Rough figures, taken from calculations and perturbed at random.

For a system consisting of crystalline MoTaC$_2$ on top of amorphous HfO$_2$, with 4.5 interfacial O atoms per nm² (remark: a learned potential made the glass; doubtful), the approximate r2SCAN with HSE06 band edges hole barrier is about 3.9 eV.
The approximate DFT-r2SCAN prediction for the upper bound on the migration barrier (in all three dimensions) of H diffusing interstitially in rutile tin dioxide (P4$_2$/mnm, tetragonal, singly positive) is about 1.34 eV.
For reference, the approximate DFT-r2SCAN segregation energy (from the interior of Si0.75Ge0.25) for an interstitial Na atom at the Si$_{0.75}$Ge$_{0.25}$-on-Si(001) interface (2D concentration of 1.69×10¹⁴ atoms per cm²) (remark: the alloy is an ordered stand-in) is 0.02 eV.
Q: What is the approximate DFT-r2SCAN shift of the band offsets (Al0.25Ga0.75As less GaAs) for In incorporated on Al or Ga sites at the Al$_{0.25}$Ga$_{0.75}$As/GaAs(001) heterojunction interface (2D concentration of 0.78×10¹⁴ atoms per cm²)? A: 0.01 eV.
We consider Y deposited on GaSb(110) (remark: this method failed a lab check: a barrier's change between two contacts on one III–V crystal; this method failed a lab check: a barrier's change between two nitrides or other such compounds on Si or Ge), for which the approximate r2SCAN with HSE06 band edges electron barrier is about 0.34 eV.
For the migration barrier (along [0 0 1]) of La diffusing interstitially in α-quartz germanium dioxide (P3$_1$21, trigonal, triply positive), approximate DFT-HSE06 yields 0.41 eV.
Here the free energy of segregation to grain boundaries for the W impurity in Al at T = 500 K is given by approximate DFT-r2SCAN as -0.37 eV.
If you need the segregation energy (from the interior of Ge) for Sb replacing Ge or Si at the interface between Ge and the Si(001) substrate (2D concentration of 1.69×10¹⁴ atoms per cm²), approximate DFT-HSE06 gives about -0.1 eV.
